{"compound": "Ni(111)/GaPO4(01−12) interface", "method": "ML-r²SCAN+rVV10 with HSE06 band edges", "n-type SBH [eV]": 2.54}
{"compound": "Pd(001)/Hf-ended SrHfO3(010) interface", "method": "ML-r²SCAN+rVV10 with HSE06 band edges", "n-type SBH [eV]": 3.15}